Learned estimates of DFT results (not first-principles results):

Calculations on SrNi2F6 (C2/m) with ML-r²SCAN+rVV10 yield a hole eff. mass of 14.6 mₑ.
Calculations on Fm-3m Al(110) on I41/a BaMoO4(112), fit 2 with ML-r²SCAN+rVV10 with HSE06 band edges (remark: this method failed a lab check) yield a Schottky barrier height for electrons of 0.57 eV.
With ML-r²SCAN, we obtain for Mg2SeS (I-42d) (temperature: 300) an isotopically pure average lattice thermal conductivity at 300 K (r2SCAN, BTE) of 15.9 W/m·K.
Calculations on the Hf3W/a-HfO2 interface with ML-r²SCAN (remark: a learned potential made the glass) yield an unrelaxed W_sep of 3.78 J/m^2.
Calculations on a tetragonal FePt(101)/monoclinic ScNbO4(010) stack with ML-r²SCAN+rVV10 (remark: this method failed a lab check) yield a work of separation per unit area of 1.30 J/m^2.
Calculations on Ti_Al in Sr2Al2O5 (Ima2) with ML-HSE (remark: further charges may be stable) yield a (0/+) CTL above the VBM of 3.14 eV.
Calculations on MgAg2Al (I-4m2) with ML-r²SCAN yield a shear modulus G of 33.0 GPa.
With ML-r²SCAN, we obtain for amorphous Al70Ta20Si10 oxide (remark: a learned potential made the glass) a formation energy per atom of -3.06 eV per atom.